Predictions of a model fitted to DFT for known or invented materials (not simulated directly)

Calculations on RuIn2O7 (Cmcm) with ML-r2SCAN+rVV10 yield a cohesive energy of the solid of 4.32 eV per atom. With ML-r2SCAN, we obtain for Au16Rh7Pt7RuCo (R-3) a cohesive energy of the solid of 4.43 eV per atom. With ML-r2SCAN, we obtain for Pd5NbSc4 (P4/mmm) a cohesive energy of the solid of 5.09 eV per atom. Calculations on Cu3Pd8 (C2/m) with ML-r2SCAN yield a cohesive energy of the solid of 4.10 eV per atom. Calculations on ordered Ba0.5Sr0.25Ca0.25 (Immm) with ML-r2SCAN yield a cohesive energy of the solid of 1.96 eV per atom. With ML-r2SCAN, we obtain for Ti2Rb2Si2O (I4/mmm) a cohesive energy of the solid of 4.25 eV per atom. With ML-r2SCAN, we obtain for LiTlS2 (I-42d) a cohesive energy of the solid of 3.10 eV per atom. With ML-r2SCAN, we obtain for Ir2B3 (P63/mmc) a cohesive energy of the solid of 6.73 eV per atom. With ML-r2SCAN, we obtain for Cu2AsTeSe4 (C2/c) a cohesive energy of the solid of 2.96 eV per atom. Calculations on KB2O2N (Amm2) with ML-r2SCAN+rVV10 yield a cohesive energy of the solid of 6.19 eV per atom. Calculations on La2CdRb2Se6 (C2/m) with ML-r2SCAN+rVV10 yield a cohesive energy of the solid of 4.05 eV per atom. With ML-r2SCAN, we obtain for MgCaSi (P21/m) a cohesive energy of the solid of 3.31 eV per atom. With ML-r2SCAN, we obtain for TiSrTeO6 (P312) a cohesive energy of the solid of 5.31 eV per atom. With ML-r2SCAN, we obtain for Sc2ZnGa (Pnma) a cohesive energy of the solid of 3.62 eV per atom. With ML-r2SCAN, we obtain for Be2BTaN4 (I-42m) a cohesive energy of the solid of 6.21 eV per atom. With ML-r2SCAN, we obtain for Co2CaB2 (I4/mmm) a cohesive energy of the solid of 5.15 eV per atom.